Estimated by a model fitted to DFT

At the estimated r2SCAN level, S migration by the interstitial mechanism in Si3N4 (P63/m) (β-phase, charge +2) shows a kinetic barrier to long-range diffusion of 0.58 eV. At the ML-predicted r2SCAN level, mobile interstitial Br [+3] in ZnTe (zinc-blende) shows an activation energy for migration of 1.01 eV. At the estimated HSE06 level, Ru atom at an interstitial site [+1] in HfO2 (monoclinic) shows a migration energy of 3.14 eV. According to surrogate HSE06, the +1 state of the Y_C-V_C pair in SiC (4H) has a migration barrier of 5.8 eV.